Estimates from a network trained on simulations

| Compound | Space group | Case | Functional | Result |
|---|---|---|---|---|
| CaGa4O7(110) slab | C2/c | from the bulk band edges | ML-r2SCAN | ionization energy 6.9 eV |
| bcc Ni | - | dilute Ca impurity | ML-r2SCAN | heat of solution from its element 1.8 eV |